Machine-learning estimates, not calculations

Within estimated r²SCAN+rVV10, P4/nmm Ba2OTe(001) on I4/mmm Rb2CaH4(001) is found to have a work per unit area to separate the interface into two free surfaces of 0.2 J m⁻².
rhombohedral RbHoSe₂(0001) on top of hexagonal LaSeF(10-12) was studied in estimated r²SCAN+rVV10, where its work per unit area to separate the interface into two free surfaces equals 0.49 J m⁻².
tetragonal Pt₂Si(100) on top of tetragonal Mg₂NF(101) was studied in estimated r²SCAN+rVV10 (remark: this method failed a lab check: work of separation), where its work per unit area to separate the interface into two free surfaces equals 1.28 J m⁻².
Within estimated r²SCAN+rVV10, tetragonal Hf₃Si₂(110) on top of monoclinic HgCdO₂(100) (remark: this method failed a lab check: work of separation) is found to have a work per unit area to separate the interface into two free surfaces of 4.55 J m⁻².
Within estimated r²SCAN+rVV10, cubic Ag(110) on top of cubic Ba₂MgWO₆(110) (remark: this method failed a lab check: work of separation) is found to have a work per unit area to separate the interface into two free surfaces of 0.93 J m⁻².
Within estimated r²SCAN+rVV10, Pm-3m YPt3(100) on Fd-3m ZnCr2O4(100) (remark: this method failed a lab check: work of separation) is found to have a work per unit area to separate the interface into two free surfaces of 2.71 J m⁻².
Within estimated r²SCAN+rVV10, cubic YB₆(110) on top of cubic CrN(100) (remark: this method failed a lab check: work of separation) is found to have a work per unit area to separate the interface into two free surfaces of 2.88 J m⁻².
tetragonal Co₂B(101) on top of trigonal ZrS₂(0001) was studied in estimated r²SCAN+rVV10 (remark: this method failed a lab check: work of separation), where its work per unit area to separate the interface into two free surfaces equals 1.32 J m⁻².
Within estimated r²SCAN+rVV10, rhombohedral NaTmS₂(10-14) on top of orthorhombic SiS₂(010) is found to have a work per unit area to separate the interface into two free surfaces of 0.29 J m⁻².
thortveitite-structured Y₂Si₂O₇(111) with a Be(0001) overlayer was studied in estimated r²SCAN+rVV10 (remark: this method failed a lab check: a work of adhesion's change between two substrates), where its reversible work per unit area to separate the interface into two free surfaces equals 0.87 J m⁻².
R-3m B13C2(01-12) on P63mc ZnO(11-20) was studied in estimated r²SCAN+rVV10 (remark: this method failed a lab check: work of separation), where its work per unit area to separate the interface into two free surfaces equals 3.55 J m⁻².
Within estimated r²SCAN+rVV10, cubic NdPt₂(110) on top of cubic ZnTe(110) (remark: this method failed a lab check: work of separation) is found to have a work per unit area to separate the interface into two free surfaces of 1.36 J m⁻².